# Predictions of a model fitted to DFT for known or invented materials

Calculations on Y3Pd2Ge4 (space group C2/m, no. 12) with ML-r²SCAN yield a bare plasma frequency ωpl of 3.1 eV.